Surrogate-model predictions

According to surrogate r2SCAN+rVV10, AlInAs2(100) [zincblende (110)]/InGaP2(100) [zincblende (110)] has a work of separation per unit area of 1.9 J/m2. According to surrogate r2SCAN+rVV10, Y5Ge3(0001)/Nb2AlC(0001) has a work of separation per unit area of 3.6 J/m2. At the surrogate r2SCAN+rVV10 level, Ta4AlC3(0001)/cubic zirconia(111) (remark: this method failed a lab check: work of separation) shows a work of separation per unit area of 1.8 J/m2. According to surrogate r2SCAN+rVV10, aluminum(100)/Ti5Se4(110) has a work of separation per unit area of 1.1 J/m2. According to surrogate r2SCAN+rVV10, Pd3Sn(111)/Co2MnGa(110) has a work of separation per unit area of 3.5 J/m2. According to surrogate r2SCAN+rVV10, hexagonal molybdenum ditelluride (0001)/potassium lanthanum sulfide (10-14) has a work of separation per unit area of 0.3 J/m2. At the surrogate r2SCAN+rVV10 level, R-3c Ni3C(01-12) on Pnnm FeAs2(001) (remark: this method failed a lab check: work of separation) shows a work of separation per unit area of 3.2 J/m2. At the surrogate r2SCAN+rVV10 level, Pt3Sn(111) on Sc-ended ScB2(11−21) (aluminium diboride structure) (remark: this method has passed no lab check, and failed one on pairs that react) shows an interface separation energy of 3.4 J/m2. At the surrogate r2SCAN+rVV10 level, niobium monoxide (100)/distrontium silicide (001) (remark: this method failed a lab check: work of separation) shows a work of separation per unit area of 1.9 J/m2. At the surrogate r2SCAN+rVV10 level, CoPt(001)/PdCu3(111) shows a work of separation per unit area of 3.6 J/m2. According to surrogate r2SCAN+rVV10, SrMg(110)/InGaP2(001) [zincblende (100)] (remark: this method failed a lab check: work of separation) has a work of separation per unit area of 1.7 J/m2. At the surrogate r2SCAN+rVV10 level, lutetium(10-11)/calcium chromate (100) (remark: this method failed a lab check: work of separation) shows a work of separation per unit area of 3.8 J/m2.